Estimated by a model fitted to DFT

We ran ML-predicted r2SCAN+rVV10 on Ce(001) on YF3(001) (β-YF3 structure) (remark: this method failed a lab check: a work of adhesion's change between two substrates) and found that its reversible work per unit area to separate the interface into two free surfaces is 1.28 J/m².

We ran ML-predicted r2SCAN+rVV10 on Ta2GaC(0001) on top of Zr2Ni(211) and found that its work per unit area to separate the interface into two free surfaces is 4.52 J/m².

We ran ML-predicted r2SCAN+rVV10 on TaTe2(20-1) on top of LiPd(0001) and found that its work per unit area to separate the interface into two free surfaces is 1.63 J/m².

When Ir(110) on top of SiGe(110) is calculated with ML-predicted r2SCAN+rVV10 (remark: this method failed a lab check: work of separation), the work per unit area to separate the interface into two free surfaces is 4.87 J/m².

When ThOSe(001) on top of Cu2HgSiTe4(001) is calculated with ML-predicted r2SCAN+rVV10, the work per unit area to separate the interface into two free surfaces is 0.32 J/m².

We ran ML-predicted r2SCAN+rVV10 on TiSi2(111) [Fddd] on top of Ti3Ge(110) and found that its work per unit area to separate the interface into two free surfaces is 3.18 J/m².

When Si(111) on top of AlP(111)A is calculated with ML-predicted r2SCAN+rVV10, the work per unit area to separate the interface into two free surfaces is 1.84 J/m².

We ran ML-predicted r2SCAN+rVV10 on P63/mmc Ru(0001) on P63/mcm Sc5Si3(0001) and found that its work per unit area to separate the interface into two free surfaces is 3.9 J/m².

When Ta2Se3(10-1) on top of Co2B(101) is calculated with ML-predicted r2SCAN+rVV10, the work per unit area to separate the interface into two free surfaces is 1.51 J/m².

When Cu2CdGeTe4(110) on top of SnF3(110) is calculated with ML-predicted r2SCAN+rVV10, the work per unit area to separate the interface into two free surfaces is 0.3 J/m².

When InTe(100) on top of VP(10-10) is calculated with ML-predicted r2SCAN+rVV10, the work per unit area to separate the interface into two free surfaces is 0.97 J/m².

We ran ML-predicted r2SCAN+rVV10 on Sr(001) on a 4H-structured SiC(10−10) substrate (remark: this method failed its lab check) and found that its reversible work per unit area to separate the interface into two free surfaces is 2.22 J/m².